Predictions of a model fitted to DFT (not simulated directly)

Compound & Symmetry & System & Theory & Remark & Result \\
\hline
intermetallic Li$_2$Ga$_7$ & Cm & - & ML-DFT (r2SCAN) & - & bulk modulus B$_0$ 57 GPa \\
sulfur monoxide & P4/nmm & nitrogen on the oxygen site, in the growth that favours it most & ML-r2SCAN+rVV10 with HSE06 band edges & further charges may be stable & formation energy with the Fermi level at midgap 2.64 eV \\
BiCdAsSe & P3m1 & neutral missing selenium atom, Se-rich & ML-r2SCAN+rVV10 & - & energy of formation 2.29 eV \\
NaSrSbTeO$_6$ & I$\bar{4}$ & - & ML-DFT (r2SCAN) & - & electronic contribution to the dielectric constant from r2SCAN 4.60 \\
Ti3NS3 & P21/m & - & ML-DFT (r2SCAN) & - & predicted electronic band gap 0.00 eV \\
intermetallic Ca$_2$Cu$_3$Pd$_8$Au$_6$ & Immm & - & ML-DFT (r2SCAN) & - & bulk modulus B$_0$ 134 GPa \\
indium sulfide & I4$_1$/amd & oxygen on the sulfur site & ML-hybrid DFT (HSE06) & further charges may be stable & (+/0) donor level above the valence band 0.22 eV \\
HgNiSe$_2$ (mercury nickel selenide) & R$\bar{3}$m & (01$\bar{1}$5)-oriented surface & ML-DFT (r2SCAN) & - & WF 5.18 eV \\
potassium neodymium tungstate & Pbca & - & ML-DFT (r2SCAN) & - & conduction-band effective mass 4.8 m_0 \\
Si (001) covered by TiAl$_3$, with segregated Se & - & - & ML-DFT (r2SCAN) & - & interface energy E$_{int}$ 0.94 J/m² \\
KAgTeF$_6$ & P312 & - & ML-DFT (r2SCAN) & - & E$_{form}$ -2.15 eV atom⁻¹ \\
non-crystalline Te$_{49}$Sb$_{21}$As$_{20}$Se$_{10}$ & - & - & ML-r2SCAN+D3 & a learned potential made the glass & predicted band gap (tail states excluded) 1.03 eV \\